Rough figures, taken from calculations and perturbed at random

{"formula": "polar orthorhombic HfO2", "sg": "Pca21", "case": "carbon on the oxygen site", "xc": "approximate HSE06", "remark": "the host may rearrange around C_O(+4)", "transition level above valence band (+4/+3) [eV]": 2.75}
{"formula": "wurtzite GaN", "case": "Be_Ga substitution next to Zn at a Ga site", "xc": "approximate HSE06", "transition level above valence band (-1/-2) [eV]": 0.76}
{"formula": "alpha-Al2O3", "sg": "R-3c", "case": "complex of Ge in place of one Al atom and an O interstitial", "xc": "approximate HSE06", "location of ε(-1/-3) above the valence band edge [eV]": 6.05}
{"formula": "m-ZrO2", "case": "one N atom in place of a host O atom and the Ta_Zr substitutional defect on neighbouring sites", "xc": "approximate HSE06", "remark": "N_O–Ta_Zr(+6) may not be converged", "transition level above valence band (+6/+5) [eV]": 0.55}